Neural-network predictions for possibly hypothetical materials (not simulated directly):

* hexagonal MgTe (101̄0)/tetragonal ZrO₂ (001): ML-r²SCAN+rVV10 (remark: this method failed a lab check) work of separation 0.7 J/m²
* tetragonal CuInS₂ (101)/β-MoTe₂ (001): ML-r²SCAN+rVV10 (remark: this method failed a lab check) work of separation 0.3 J/m²
* hexagonal GaS (0001)/cubic BaSnO₃ (110): ML-r²SCAN+rVV10 (remark: this method failed a lab check) work of separation 0.3 J/m²
* I4/mmm MoSi2(001) on Fm-3m ThN(111), fit 3: ML-r²SCAN+rVV10 (remark: this method failed a lab check) work of separation 3.8 J/m²